## melt-quenched amorphous ZrBiTiOx (Zr:Bi:Ti = 58:32:10)
ML-r2SCAN+rVV10 results
remark: a learned potential made the glass
density: 6.47 g/cm³

## Ta3MnS8 in P63mc
ML-DFT (r2SCAN) results
remark: without LO-TO splitting
highest zone-center phonon frequency: 405 cm⁻¹

## PtGeSe in Pca21, nitrogen atom occupying a selenium lattice site (N_Se)
ML-hybrid DFT (HSE06) results
remark: further charges may be stable
transition level above valence band (0/-1): 0.46 eV

## LaSc0.75Y0.25O3–LaInO3 heterointerface, pseudomorphic on SrTiO3(001)
an ML model of a dielectric-dependent hybrid + spin-orbit coupling results
remark: this method failed a lab check
electron barrier from the first layer into the second: -1.26 eV

## AlInP2(100) [zincblende (110)]/ZnO(10-10) heterojunction, fit 2
ML-r2SCAN+rVV10 with HSE06 band edges results
valence offset (film less substrate): 1.71 eV

## film of CuAu(101) on B-terminated aluminium diboride-structured VB2(0001)
ML-r2SCAN+rVV10 results
remark: this method failed a lab check
work of separation: 2.79 J/m²

## melt-quenched amorphous lanthanum magnesium oxide (Mg/(La+Mg) = 0.08)
ML-r2SCAN+rVV10 results
remark: a learned potential made the glass
density: 6.07 g/cm³

## Zn3Se2S in P-43n, (310) slab
ML-r2SCAN+rVV10 results
surface energy: 0.75 J/m²